Estimates, from a fitted model

Columns: ML-estimated formation enthalpy [eV/at.]; ML-estimated Debye temperature Θ_D [K]; ML-estimated volume per atom V₀ [Å³]
Ru17B4 (F-43m) -0.06 439 12.3
Bi9Te13 -0.16 162 34
Ag8Cu44 0.02 309 12.6
HfGaPd2 -0.80 188 16.0
Y0.75Al0.25F3 -4.33 442 12.8
Ge4Au 0.05 230 19.1
Sc12Cu -0.12 353 24
LiMn2S4 -0.93 312 18.1
NdO3 -2.39 364 13.2
PCl -0.51 170 26
V3In (Pm-3n) -0.06 335 15.4
BrCl3 -0.15 140 29
Nd0.75B0.25CoO2.985 -2.49 472 10.7
MgSnF4 -3.03 308 14.2
RbBAs2O7 -1.86 369 14.3
ErAl4 -0.33 369 19.2